La$_4$N [Pm-3m, #221] was studied in ML-DFT-r2SCAN, where its absorption cross section per particle volume (C$_{abs}$/V) for a small sphere immersed in water, 400 to 700 nm equals 21.5 μm²/μm³.

Within ML-DFT-r2SCAN, TbY5TiGe5 [I4/mmm] is found to have an absorption cross section per particle volume (C$_{abs}$/V) for a small sphere immersed in water, 400 to 700 nm of 15.3 μm²/μm³.

Within ML-DFT-r2SCAN, Y$_2$Ni$_3$Ge$_2$ [C2/m, #12] is found to have an absorption cross section per particle volume (C$_{abs}$/V) for a small sphere immersed in water, 400 to 700 nm of 18.2 μm²/μm³.

Dy$_3$Sc$_3$Po$_7$Se$_3$ [R-3m, #166] was studied in ML-DFT-r2SCAN, where its absorption cross section per particle volume (C$_{abs}$/V) for a small sphere immersed in water, 400 to 700 nm equals 10.3 μm²/μm³.

Within ML-r²SCAN+rVV10, ZnSnS [C2/m, #12] is found to have an absorption cross section per particle volume (C$_{abs}$/V) for a small sphere immersed in water, 400 to 700 nm of 11.5 μm²/μm³.

CaPtAu$_3$ [Cmcm, #63] was studied in ML-DFT-r2SCAN, where its absorption cross section per particle volume (C$_{abs}$/V) for a small sphere immersed in water, 400 to 700 nm equals 18.6 μm²/μm³.

CaLa2Ga6 [P6/mmm] was studied in ML-DFT-r2SCAN, where its absorption cross section per particle volume (C$_{abs}$/V) for a small sphere immersed in water, 400 to 700 nm equals 14.3 μm²/μm³.

SrIrO3 [P6322] was studied in ML-DFT-r2SCAN, where its absorption cross section per particle volume (C$_{abs}$/V) for a small sphere immersed in water, 400 to 700 nm equals 4.08 μm²/μm³.

Within ML-DFT-r2SCAN, AlGaSb$_2$Pt$_{12}$ [Fm-3m, #225] is found to have an absorption cross section per particle volume (C$_{abs}$/V) for a small sphere immersed in water, 400 to 700 nm of 8.15 μm²/μm³.

Within ML-DFT-r2SCAN, LaNiPdGe$_2$ [I-4m2, #119] is found to have an absorption cross section per particle volume (C$_{abs}$/V) for a small sphere immersed in water, 400 to 700 nm of 19.8 μm²/μm³.

Ba3Zn4In4 [Immm] was studied in ML-DFT-r2SCAN, where its absorption cross section per particle volume (C$_{abs}$/V) for a small sphere immersed in water, 400 to 700 nm equals 19.6 μm²/μm³.

Within ML-DFT-r2SCAN, LaScAs$_2$ [P-1, #2] is found to have an absorption cross section per particle volume (C$_{abs}$/V) for a small sphere immersed in water, 400 to 700 nm of 11.3 μm²/μm³.